Surrogate-model predictions

* FeSn(20-21) [P6/mmm] on Co(111) [Fm-3m]: surrogate r2SCAN+rVV10 ideal work of separation (W_sep) 3.06 J m-2
* Pmmn CuTe(001) on Pa-3 PdAs2(110): surrogate r2SCAN+rVV10 ideal work of separation (W_sep) 0.41 J m-2
* Hf(10-11) [P6₃/mmc] on Ta(110) [Im-3m]: surrogate r2SCAN+rVV10 ideal work of separation (W_sep) 4.12 J m-2
* BaHI(001) [P4/nmm] on Rb₂PtS₂(011) [Immm]: surrogate r2SCAN+rVV10 ideal work of separation (W_sep) 0.19 J m-2
* CdS(10-10) [P6₃mc] on GaN(10-10) [P6₃mc]: surrogate r2SCAN+rVV10 ideal work of separation (W_sep) 0.9 J m-2
* YZn(100) [Pm-3m] on Dy(10-10) [P6₃/mmc]: surrogate r2SCAN+rVV10 ideal work of separation (W_sep) 2.39 J m-2
* Pd₃S(111) [Cmcm] on VRh₃(110) [Pm-3m]: surrogate r2SCAN+rVV10 ideal work of separation (W_sep) 4.21 J m-2
* TaB(010) [Cmcm] on LaS(100) [Fm-3m]: surrogate r2SCAN+rVV10 ideal work of separation (W_sep) 2.24 J m-2
* In(101) on TiSi(110) (FeB structure): surrogate r2SCAN+rVV10 (remark: this method has passed no lab check, and failed one on pairs that react) separation work 1.5 J m-2
* Cmcm TaB(010) on R-3m Ge4As2Te7(0001): surrogate r2SCAN+rVV10 (remark: this method failed a lab check: work of separation) ideal work of separation (W_sep) 2.65 J m-2
* Nb₃S₄(10-10) [P6₃/m] on 4H SiC(10-10): surrogate r2SCAN+rVV10 (remark: this method failed a lab check: work of separation) ideal work of separation (W_sep) 1.94 J m-2
* CuAu₃(100) [Pm-3m] on Sr₂TiO₄(001) [I4/mmm]: surrogate r2SCAN+rVV10 (remark: this method failed a lab check: work of separation) ideal work of separation (W_sep) 1.02 J m-2
* ScS(100) [Fm-3m] on Sr₃GeO(010) [Pnma]: surrogate r2SCAN+rVV10 (remark: this method failed a lab check: work of separation) ideal work of separation (W_sep) 0.86 J m-2
* Pb(110) [Fm-3m] on Bi₁₂SiO₂₀(100) [I23]: surrogate r2SCAN+rVV10 (remark: this method failed a lab check: work of separation) ideal work of separation (W_sep) 0.76 J m-2
* SrSn(001) [Cmcm] on MoSi₂(001) [I4/mmm]: surrogate r2SCAN+rVV10 ideal work of separation (W_sep) 1.48 J m-2
* Pnma CoB(210) on Pm-3m LaZn(110): surrogate r2SCAN+rVV10 ideal work of separation (W_sep) 3.25 J m-2
* TbMg(110) [Pm-3m] on NbN(10-10) [P-6m2]: surrogate r2SCAN+rVV10 ideal work of separation (W_sep) 2.94 J m-2
* BaO₂(001) [I4/mmm] on ZnTe(100) [F-43m]: surrogate r2SCAN+rVV10 ideal work of separation (W_sep) 0.45 J m-2
* YGe(010) [Cmcm] on RbNdSe₂(10-11) [R-3m]: surrogate r2SCAN+rVV10 (remark: this method failed a lab check: work of separation) ideal work of separation (W_sep) 0.76 J m-2
* Ca(111) [Fm-3m] on ZrPtGe(001) [Pnma]: surrogate r2SCAN+rVV10 ideal work of separation (W_sep) 2.79 J m-2
* TbHg(110) [Pm-3m] on InTaO₄(010) [P2/c]: surrogate r2SCAN+rVV10 (remark: this method failed a lab check: work of separation) ideal work of separation (W_sep) 2.36 J m-2
* TaNi₃(100) [Pmmn] on HfO₂(10-1) [P2₁/c]: surrogate r2SCAN+rVV10 (remark: this method failed a lab check: work of separation) ideal work of separation (W_sep) 2.07 J m-2
* Cmcm ZrSi2(001) on Fm-3m Th(100): surrogate r2SCAN+rVV10 ideal work of separation (W_sep) 2.66 J m-2
* Y₂C₃(110) [I-43d] on ZnSe(110) [F-43m]: surrogate r2SCAN+rVV10 (remark: this method failed a lab check: work of separation) ideal work of separation (W_sep) 1.67 J m-2
* Pt₂Si₃(10-10) [P6₃/mmc] on Ba₂Bi₂O₅(100) [P2₁/c]: surrogate r2SCAN+rVV10 (remark: this method failed a lab check: work of separation) ideal work of separation (W_sep) 1.31 J m-2
* AlNbO₄(001) [C2/m] on SnSe(100) [Pnma]: surrogate r2SCAN+rVV10 ideal work of separation (W_sep) 0.32 J m-2
* La(111) on NbN(110) (rock salt structure): surrogate r2SCAN+rVV10 (remark: this method has passed no lab check, and failed one on pairs that react) separation work 3.31 J m-2
* I4/mmm TaNi2(001) on I-4 ZnAl2Se4(001): surrogate r2SCAN+rVV10 (remark: this method failed a lab check: work of separation) ideal work of separation (W_sep) 1.76 J m-2
* Im-3m Fe(110) on P63mc MoN(10-11): surrogate r2SCAN+rVV10 ideal work of separation (W_sep) 3.8 J m-2
* CaCN₂(11-20) [R-3m] on ZnSiN₂(100) [Pna2₁]: surrogate r2SCAN+rVV10 ideal work of separation (W_sep) 1.35 J m-2
* Al(001)/Ti₂N(110): surrogate r2SCAN+rVV10 (remark: this method has passed no lab check, and failed one on pairs that react) separation work 3.15 J m-2
* RhSi(100) [P2₁3] on BeS(100) [F-43m]: surrogate r2SCAN+rVV10 (remark: this method failed a lab check: work of separation) ideal work of separation (W_sep) 1.46 J m-2